Estimates for ideal, clean interfaces

- hexagonal Zr$_3$Al$_3$C$_5$(0001) grown on hexagonal Hf(0001): estimated r²SCAN+rVV10 work of separation W$_{sep}$ 4.29 J m-2
- V(110)/W$_2$B(101) (CuAl2 type): estimated r²SCAN+rVV10 (remark: this method has passed no lab check, and failed one on pairs that react) work of separation W$_{sep}$ 5.65 J m-2
- Fm-3m Au(111) on Cmcm SrSn(001): estimated r²SCAN+rVV10 work of separation W$_{sep}$ 1.81 J m-2
- monoclinic CuAl(001) grown on antiperovskite Ti$_3$AlC(110): estimated r²SCAN+rVV10 work of separation W$_{sep}$ 4.05 J m-2
- Fd-3m TiW(100) [bcc (100)] on P63/mmc Ti(0001): estimated r²SCAN+rVV10 work of separation W$_{sep}$ 4.2 J m-2
- NaCl-type ThP(100) grown on tetragonal Ta$_2$Se(001): estimated r²SCAN+rVV10 work of separation W$_{sep}$ 0.69 J m-2
- hexagonal Sm(0001) grown on body-centered cubic K(111): estimated r²SCAN+rVV10 work of separation W$_{sep}$ 0.6 J m-2
- hexagonal Hf(10$\bar{1}$0) grown on tetragonal AuI(001): estimated r²SCAN+rVV10 (remark: this method failed a lab check: work of separation) work of separation W$_{sep}$ 1.58 J m-2
- tetragonal V$_8$N(100) grown on cubic ZnTe(110): estimated r²SCAN+rVV10 (remark: this method failed a lab check: work of separation) work of separation W$_{sep}$ 2.37 J m-2
- hexagonal TiSe(10$\bar{1}$0) grown on body-centered cubic Na(110): estimated r²SCAN+rVV10 work of separation W$_{sep}$ 0.76 J m-2
- P4/mmm FeNi(101) on P-31m BaSb2O6(11-20): estimated r²SCAN+rVV10 (remark: this method failed a lab check: work of separation) work of separation W$_{sep}$ 2.8 J m-2
- Fm-3m NiSi2(111) on P21/m PbTi3O7(001): estimated r²SCAN+rVV10 (remark: this method failed a lab check: work of separation) work of separation W$_{sep}$ 1.62 J m-2
- CuZn(110)/Ti-terminated Ti$_5$Si$_3$(10$\bar{1}$1) (Mn5Si3 type): estimated r²SCAN+rVV10 (remark: this method has passed no lab check, and failed one on pairs that react) work of separation W$_{sep}$ 3.08 J m-2
- monoclinic Ni$_3$Sn$_4$(001) grown on P-AuBr(001): estimated r²SCAN+rVV10 (remark: this method failed a lab check: work of separation) work of separation W$_{sep}$ 0.39 J m-2
- orthorhombic Sr$_2$Ta$_2$O$_7$(010) grown on PuBr3-type DyCl$_3$(010): estimated r²SCAN+rVV10 work of separation W$_{sep}$ 0.33 J m-2
- silica(001) [I-42d] grown on thallium hexachloroplatinate (100): estimated r²SCAN+rVV10 work of separation W$_{sep}$ 1.12 J m-2